Neural-network predictions for materials that may not exist.

| Crystal | Space group | System | Theory | Remark | Result |
|---|---|---|---|---|---|
| Mo2B on AlAs(110) | - | - | ML-r2SCAN with HSE06 band edges | this method failed a lab check | electron barrier height 0.70 eV |
| niobium aluminum bismuth selenide Nb2AlBiSe5 | P31m | - | ML-r2SCAN+rVV10 | - | shear modulus of elasticity 22.9 GPa |
| Ga2P2Au3N3 | P1 | - | ML-HSE06+D3 | - | predicted Eg 0.16 eV |
| strontium yttrium aluminum oxide SrYAl3O7 | Cmm2 | (131) facet | ML-DFT (r2SCAN) | - | surface energy σ 1.50 J m-2 |
| SnS | Pnma | (101) surface, from the bulk band edges | ML-hybrid DFT (HSE06) | - | VBM depth below vacuum 4.85 eV |
| body-centered cubic Nb | - | Sn in dilute solid solution | ML-DFT (r2SCAN) | - | solution energy relative to the elemental solute -0.80 eV |
| SrHfS3 | Pnma | Tm on Sr's site, in the growth that favours it most | ML-r2SCAN with HSE06 band edges | further charges may be stable | defect formation energy E^f for a mid-gap Fermi level -0.34 eV |
| non-crystalline Ge10Te79Se11 | - | - | ML-r2SCAN+rVV10 | a learned potential made the glass | Young modulus 18.5 GPa |
| ZrBa(BO3)2 | R-3 | (0001) facet | ML-r2SCAN+rVV10 | - | VBM depth below vacuum 4.32 eV |
| Cr(110) on SrO(110) (rock salt structure) | - | - | ML-r2SCAN+rVV10 | this method failed a lab check | interfacial work of separation 1.84 J m-2 |
| non-crystalline 35.3ZrO2–34.2HfO2–23.5SiO2–7Ta2O5 (mol%) | - | - | ML-r2SCAN with HSE06's shift | a learned potential made the glass; this method failed a lab check | predicted Tauc gap 5.16 eV |
| Pd | Fm-3m | dilute Al solute | ML-DFT (r2SCAN) | - | solution energy relative to the elemental solute -2.68 eV |